Please note that all values here are machine-learned estimates of the indicated method's results, not actual calculations or measurements. Some random noise has been added.

We report the ML-estimated DFT-r2SCAN interfacial segregation energy for In on the Si sublattice in the interfacial region of Mo/Si(111) (remark: an idealized interface) as -1.2 eV.
For the segregation energy (minimum dopant energy over interface sites minus its energy within the semiconductor) of a single Pd interstitial located at the Si(110)/Zr5Ge3 boundary (remark: an idealized interface), ML-estimated DFT-r2SCAN yields -2.4 eV.
The ML-estimated DFT-r2SCAN result for the segregation energy of one Mg atom in place of a host Si atom at the interface between YZn and Si(001) (remark: an idealized interface) is -2.6 eV.
ML-estimated DFT-r2SCAN puts the bulk-to-interface transfer energy (dopant energy at the best interface site minus that in the semiconductor) for the YGa/Si(111) heterointerface hosting B at an interstitial site (remark: an idealized interface) at about -4.2 eV.
For a system consisting of Ru at an interstitial site in the interfacial region of IrGa/Si(111) (remark: an idealized interface), the ML-estimated DFT-r2SCAN segregation energy (energy change on moving the dopant from inside the semiconductor to its most stable interface site) is -2.3 eV.
Modelling one Ga atom in place of a host Si atom at the boundary between SiGe(001) and a film of alpha-FeSi2 (remark: an idealized interface) with ML-estimated DFT-r2SCAN, one finds that the interface segregation energy (lowest-energy interface site minus semiconductor bulk site) is -0.4 eV.
Entry for substitutional N on the Si site at the plane of contact between Lu0.8Ti0.2O1.6 and Si(001) (remark: an idealized interface; a learned potential made the glass): ML-estimated DFT-r2SCAN interface segregation energy (referenced to the dopant inside the semiconductor, negative if the best interface site attracts it) = -2.1 eV.
For the C interstitial at the interface that SiGe(110) forms with Gd3Si5 (remark: an idealized interface), the ML-estimated DFT-r2SCAN segregation energy per atom (most stable interface position minus a position inside the semiconductor) is about -3.24 eV.
ML-estimated DFT-r2SCAN puts the segregation energy for the WGe2 (MoSi2 type)/Si(111) interface with In at a site normally held by Si (remark: an idealized interface) at -1.28 eV.
The ML-estimated DFT-r2SCAN functional places the segregation energy (dopant energy at the best interface site minus that inside the semiconductor) for a single P atom replacing Si at the Fe3Si/Si(111) interface (remark: an idealized interface) at -0.7 eV.
In ML-estimated DFT-r2SCAN, the segregation energy per atom (most stable interface position minus a position inside the semiconductor) associated with the Be_Ge substitutional defect in the interfacial region of In (body-centred tetragonal)/Ge(110) (remark: an idealized interface) is about -0.2 eV.
For a system consisting of substitutional Se on the Si site at the Si(001) face beneath a layer of Tb2O3 (remark: an idealized interface; a learned potential made the glass), the ML-estimated DFT-r2SCAN energy of segregation (dopant at the optimal interface site minus dopant in the semiconductor) is about -2.6 eV.
Result for S at an interstitial site at the junction of Lu0.8Ti0.2O1.6 and Si(001) (remark: an idealized interface; a learned potential made the glass), ML-estimated DFT-r2SCAN level, minimum segregation energy (interface minus semiconductor interior, at the most favourable site): -1.63 eV.
The ML-estimated DFT-r2SCAN functional places the best-site segregation energy (interface minus semiconductor interior) for substitutional Te at the buried interface of IrSn2-covered Si(110) (remark: an idealized interface) at about -1.92 eV.
